A fitted model's guesses for materials that may not exist (not calculations).

a GdSi/diamond (111) stack was studied in ML-DFT (r2SCAN), where its interface energy equals 3.15 J m⁻². a Re (0001) coating on NaCl (110) (rock salt type) was studied in ML-r2SCAN+rVV10 (remark: this method failed a lab check), where its interface separation energy equals 0.60 J m⁻².